ML estimates for known or invented materials (not first-principles results):

1. monoclinic BaZrGe2O7 (space group P21/c): ML-r2SCAN (remark: without LO-TO splitting) top optical phonon 902 cm⁻¹
2. orthorhombic Ca3GeO (space group Pnma), S dopant on an O site: an ML model of the study of a defect (r2SCAN, against HSE06's band edges) (remark: further charges may be stable) defect's formation energy in mid-gap, under the growth that favours it 1.82 eV